Machine-learning estimates, not calculations

Formula  Space group  Case  Theory  Result
alpha-quartz SiO2  P3221  Na_i defect paired with the K_Si substitutional defect at nearest-neighbour distance  estimated HSE06  binding energy (Fermi level at the conduction band's bottom) 1.04 eV
diamond-cubic Ge  -  Ag on Ge's site next to interstitial F  ML-estimated HSE06  energy released by the reaction Ag_Ge(0) + F_i(+1) → Ag_Ge–F_i(+1) 0.62 eV
4H-SiC  P63mc  nearest-neighbor pair of an extra, interstitial Na atom and a V_C vacancy  ML-estimated HSE06  binding energy at E_F = mid-gap 0.81 eV
InGaZnO4  P2/m  Mg_Zn-Si_In pair, an ordered alloy  surrogate HSE06  binding energy with pair and constituents neutral 0.08 eV
zinc-blende CdTe  F-43m  first-neighbour pair formed by the As_Te substitutional defect and Zr substituting for Cd  estimated HSE06  neutral binding energy 2.1 eV
corundum (Al2O3)  -  Hf on Al's site next to interstitial Cu  surrogate HSE06  binding energy of the pair in charge state +3 -0.7 eV
monoclinic HfO₂  P2₁/c  Si on the Hf site next to a vanadium interstitial  surrogate HSE06  binding energy (positive if they attract) (Fermi level at mid-gap) 1.26 eV
c-BN  -  Cl at a site normally held by N as a nearest neighbour of Ni at an interstitial site  surrogate HSE06  fixed-charge binding energy (q = +2) 0.26 eV
wurtzite AlN  -  first-neighbour pair formed by the C_Al substitutional defect and the Fe_Al substitutional defect  estimated HSE06  binding energy evaluated at the conduction band's bottom -0.22 eV
silicon  -  1NN complex of the S_Si substitutional defect with an extra K atom between lattice sites  surrogate HSE06  binding energy (attraction positive) for S_Si(0) + K_i(+1) → S_Si–K_i(+1) 0.72 eV
anatase TiO2  I41/amd  In on the Ti site paired with a vacancy on the O site  ML-predicted HSE06  binding energy (positive if they attract) (In_Ti(0) + v_O(+2) → In_Ti–v_O(+2)) 0.15 eV
wurtzite BeO  -  nearest-neighbour pair of Zr on the Be sublattice and one Sc atom in place of a host Be atom  estimated HSE06  binding energy (positive if they attract) (Sc_Be(0) + Zr_Be(0) → Sc_Be–Zr_Be(0)) 1.88 eV
zircon, ZrSiO4  -  Ta on the Zr sublattice adjacent to interstitial N  ML-estimated HSE06  fixed-charge binding energy (q = +2) -0.16 eV
wurtzite GaN  -  one Na atom in an interstitial position and a single Hf atom replacing Ga on neighbouring sites  surrogate HSE06  energy gain upon Hf_Ga(+1) + Na_i(+1) → Hf_Ga–Na_i(+2) -0.38 eV
β-Si3N4  P63/m  Zr on Si's site next to interstitial Cr  ML-predicted HSE06  binding energy of the pair in charge state -2 1.23 eV
diamond (C)  -  Ni interstitial and the Mg_C substitutional defect side by side  ML-estimated HSE06  binding energy evaluated at the conduction band's bottom 0.92 eV